Rough figures, taken from calculations and perturbed at random.

For a TaC(100) contact to cubic CdSe(100) (remark: this method failed a lab check: a barrier's change between two metals on one substrate), we find the approximate r2SCAN+rVV10 with HSE06 band edges Schottky barrier Φ_n to be -0.51 eV.
With exchange and correlation described by approximate r2SCAN with hybrid band edges, the electron injection barrier for the a-Zr0.6Si0.4O2/4H-SiC insulator-semiconductor interface (remark: a learned potential made the glass; this method failed a lab check: barrier for electrons) is 0.81 eV.
Within approximate r2SCAN+rVV10 with HSE06 band edges, the Schottky barrier Φ_n for a Ti2O(0001) contact to cubic CdSe(111)A (remark: this method failed a lab check: a barrier's change between two metals on one substrate) comes to -0.12 eV.
For reference, the approximate r2SCAN with HSE06 band edges Schottky barrier Φ_n for Zr/AlAs(110) (remark: this method failed a lab check: a barrier's change between two contacts on one III–V crystal; this method failed a lab check: a barrier's change between two nitrides or other such compounds on Si or Ge) is 0.43 eV.
Evaluating the Schottky barrier Φ_n for Fm-3m NbN(100) on I4mm BaSrTi2O6(100) [perovskite (110)] (remark: this method failed a lab check: a barrier's change between two metals on one substrate) with approximate r2SCAN+rVV10 with HSE06 band edges gives about 0.2 eV.
Within approximate r2SCAN with hybrid band edges, the electron injection barrier for the a-Ta0.8Hf0.2O2.4/GaN insulator-semiconductor interface (remark: a learned potential made the glass; this method failed a lab check: barrier for electrons) comes to 1.4 eV.
